At the ML-HSE06 + SOC level, the ZnTe/In0.0625Al0.5Ga0.4375As0.375Sb0.625 interface, strained to InP (110) (remark: this method failed a lab check) shows a valence-band edge of ZnTe above that of In0.0625Al0.5Ga0.4375As0.375Sb0.625 of -0.32 eV.
At the ML-HSE06 + SOC level, the InxAl1−xP (x = 0.625)/Al0.8125Ga0.1875As0.75Sb0.25 interface, strained to GaAs (001) (remark: this method failed a lab check) shows a valence-band edge of In0.625Al0.375P above that of Al0.8125Ga0.1875As0.75Sb0.25 of -0.66 eV.
According to ML-HSE06 + SOC, the InxAl1−xN (x = 0.25)/AlxGa1−xN (x = 0.6875) interface, strained to ZnO (0001) (remark: this method failed a lab check) has a valence-band edge of In0.25Al0.75N above that of Al0.6875Ga0.3125N of 0.07 eV.
According to ML-HSE06 + SOC, the InxGa1−xAs (x = 0.125)/In0.1875Al0.0625Ga0.75As interface, strained to In0.25Al0.75As (001) (remark: this method failed a lab check) has a valence-band edge of In0.125Ga0.875As above that of In0.1875Al0.0625Ga0.75As of 0.05 eV.
At the ML-HSE06 + SOC level, In0.5625Al0.4375P/Ge on GaAs0.5625Sb0.4375(110) (remark: this method failed a lab check) shows a valence-band edge of In0.5625Al0.4375P above that of Ge of -1.25 eV.
At the ML-HSE06 + SOC level, the In0.3125Ga0.6875As0.75P0.25/AlxGa1−xAs (x = 0.125) interface, strained to Ge (110) (remark: this method failed a lab check) shows a valence-band edge of In0.3125Ga0.6875As0.75P0.25 above that of Al0.125Ga0.875As of 0.09 eV.
At the ML-HSE06 + SOC level, the CdS1−xSex (x = 0.1875)/GaAs1−xSbx (x = 0.5) interface, strained to Hg0.6875Zn0.3125Se (001) (remark: this method failed a lab check) shows a valence-band edge of CdS0.8125Se0.1875 above that of GaAs0.5Sb0.5 of -1.57 eV.
According to ML-HSE06 + SOC, the In0.1875Ga0.8125As0.5625P0.4375/AlAs1−xPx (x = 0.625) interface, strained to GaAs (001) (remark: this method failed a lab check) has a valence-band edge of In0.1875Ga0.8125As0.5625P0.4375 above that of AlAs0.375P0.625 of 0.60 eV.
According to ML-HSE06 + SOC, the In0.3125Ga0.6875As0.8125Sb0.1875/InxGa1−xP (x = 0.6875) interface, strained to In0.25Al0.75As (001) (remark: this method failed a lab check) has a valence-band edge of In0.3125Ga0.6875As0.8125Sb0.1875 above that of In0.6875Ga0.3125P of 0.74 eV.
According to ML-HSE06 + SOC, Al0.0625Ga0.9375As0.75P0.25/Hg0.125Zn0.875S0.0625Se0.9375 on Si0.25Ge0.75(001) (remark: this method failed a lab check) has a valence-band edge of Al0.0625Ga0.9375As0.75P0.25 above that of Hg0.125Zn0.875S0.0625Se0.9375 of 0.60 eV.
According to ML-HSE06 + SOC, the GaAs/Al0.375Ga0.625As0.625P0.375 interface, strained to Si0.625Ge0.375 (110) (remark: this method failed a lab check) has a valence-band edge of GaAs above that of Al0.375Ga0.625As0.625P0.375 of 0.47 eV.
At the ML-HSE06 + SOC level, Zn0.1875Cd0.4375Mg0.375S/MgS on GaAs(110) (remark: this method failed a lab check) shows a valence-band edge of Zn0.1875Cd0.4375Mg0.375S above that of MgS of 0.68 eV.
According to ML-HSE06 + SOC, Si0.625Ge0.375/Hg0.3125Zn0.6875Se on Ge(110) (remark: this method failed a lab check) has a valence-band edge of Si0.625Ge0.375 above that of Hg0.3125Zn0.6875Se of 0.62 eV.
At the ML-HSE06 + SOC level, the In0.1875Al0.125Ga0.6875As/In0.4375Ga0.5625As0.8125P0.1875 interface, strained to In0.5Ga0.5P (001) (remark: this method failed a lab check) shows a valence-band edge of In0.1875Al0.125Ga0.6875As above that of In0.4375Ga0.5625As0.8125P0.1875 of -0.06 eV.
At the ML-HSE06 + SOC level, the Si1−xGex (x = 0.21875)/Si1−xGex (x = 0.46875) interface, strained to Si0.90625Ge0.09375 (001) (remark: this method failed a lab check) shows a valence-band edge of Si0.78125Ge0.21875 above that of Si0.53125Ge0.46875 of -0.26 eV.
According to ML-HSE06 + SOC, the GaN/In0.25Al0.5Ga0.25N interface, strained to Al0.1875Ga0.8125N (0001) (remark: this method failed a lab check) has a valence-band edge of GaN above that of In0.25Al0.5Ga0.25N of 0.04 eV.
According to ML-HSE06 + SOC, the InxAl1−xSb (x = 0.0625)/AlAs1−xSbx (x = 0.875) interface, strained to InAs (110) (remark: this method failed a lab check) has a valence-band edge of In0.0625Al0.9375Sb above that of AlAs0.125Sb0.875 of 0.16 eV.
According to ML-HSE06 + SOC, the GaAs/MgS1−xTex (x = 0.5) interface, strained to InAs (001) (remark: this method failed a lab check) has a valence-band edge of GaAs above that of MgS0.5Te0.5 of 1.24 eV.
According to ML-HSE06 + SOC, the In0.6875Al0.0625Ga0.25As/Si1−xGex (x = 0.34375) interface, strained to Si0.9375Sn0.0625 (001) (remark: this method failed a lab check) has a valence-band edge of In0.6875Al0.0625Ga0.25As above that of Si0.65625Ge0.34375 of 0.32 eV.
According to ML-HSE06 + SOC, the InxGa1−xAs (x = 0.875)/In0.75Al0.25As0.4375P0.5625 interface, strained to InP (001) (remark: this method failed a lab check) has a valence-band edge of In0.875Ga0.125As above that of In0.75Al0.25As0.4375P0.5625 of 0.45 eV.
At the ML-HSE06 + SOC level, Si0.0625Ge0.9375/GaAs on Hg0.1875Cd0.8125S(001) (remark: this method failed a lab check) shows a valence-band edge of Si0.0625Ge0.9375 above that of GaAs of 0.50 eV.
According to ML-HSE06 + SOC, In0.25Al0.75N/Mg0.375Zn0.625O on ZnO(0001) (remark: this method failed a lab check) has a valence-band edge of In0.25Al0.75N above that of Mg0.375Zn0.625O of 0.06 eV.
According to ML-HSE06 + SOC, the ZnO/AlxGa1−xN (x = 0.125) interface, strained to GaN (0001) (remark: this method failed a lab check) has a valence-band edge of ZnO above that of Al0.125Ga0.875N of 0.18 eV.
At the ML-HSE06 + SOC level, the InxGa1−xAs (x = 0.3125)/InxAl1−xP (x = 0.3125) interface, strained to InP (001) (remark: this method failed a lab check) shows a valence-band edge of In0.3125Ga0.6875As above that of In0.3125Al0.6875P of 0.60 eV.